Calculated results with some random noise added

Si_Zr with a neighbouring V_Zr in charge state -4 in ZrO2 (monoclinic) was studied in approximate r2SCAN, where its migration enthalpy (within the (0 1 -1) plane) equals 4.58 eV. The Ca_Al-H_i pair in corundum (Al2O3) was studied in approximate HSE06, where its defect-pair binding energy for Ca_Al(-1) + H_i(+1) → Ca_Al–H_i(0) equals 0.71 eV. Within approximate HSE06, a vacant O site and the Hf-on-Al substitution on neighbouring sites in rhombohedral perovskite LaAlO3 is found to have a ε(+2/+1) − E_V of 3.52 eV. The nearest-neighbour pair of C on the O sublattice and C substituting for O in polar orthorhombic HfO2 in Pca21 was studied in approximate HSE06 (remark: C_O–C_O(+4) may not be converged; a level of C_O–C_O may be missing), where its association energy for C_O(+2) + C_O(+2) → C_O–C_O(+4) equals 4.47 eV. Within approximate HSE06, Cr migration by the interstitial mechanism in SiC in P63mc (4H, charge +1, unpaired electrons: 1) (remark: If the spin changes on the way, to 3 unpaired electrons, the barrier in r2SCAN could be as low as 3.01 eV; If the spin changes on the way, to 3 unpaired electrons, the barrier in HSE06 could be as low as 3.01 eV; If the spin changes on the way, to 5 unpaired electrons, the barrier in r2SCAN in the smaller cell could be as low as 3.12 eV) is found to have an activation energy for migration (within the (0 0 1) plane) of 2.88 eV. Within approximate r2SCAN, the Ti_B-V_B pair carrying total charge -2 in BN in F-43m (zinc-blende) is found to have a migration barrier (in all three dimensions) of 4.86 eV. A complex of S at an O site and the O vacancy in β-Ga2O3 was studied in approximate HSE06, where its ε(+2/0) referenced to the valence band edge equals 3.17 eV. Within approximate HSE06, the Ga-on-Sn substitution paired with a single Sb atom replacing Sn at nearest-neighbour distance in rutile SnO2 is found to have an energy of the +1/0 transition above the valence band top of 0.23 eV. Mg substituting for Si beside an As_Si substitution in quartz (SiO2) in P3221 was studied in approximate HSE06 (remark: As_Si–Mg_Si(-3) has rearranged away from the named sites; the host may rearrange around As_Si–Mg_Si(-3); As_Si–Mg_Si(-3) may not be converged), where its binding energy (positive if they attract) (As_Si(-1) + Mg_Si(-2) → As_Si–Mg_Si(-3)) equals -1.99 eV. Within approximate HSE06, the 1NN complex of P occupying one S site with a single C atom replacing S in bulk 2H-MoS2 is found to have a complex binding energy, C_S(0) + P_S(-1) → C_S–P_S(-1) of 0.85 eV. The nearest-neighbour pair of Mg occupying one Ga site and the V_N defect in wurtzite GaN was studied in approximate HSE06, where its stabilization energy of the pair in Mg_Ga(-1) + v_N(+3) → Mg_Ga–v_N(+2) equals 1.57 eV. Within approximate HSE06, one B atom in place of a host Si atom next to the B-on-Si substitution in diamond cubic Si in Fd-3m is found to have a pair binding energy at total charge -2 of -1.14 eV.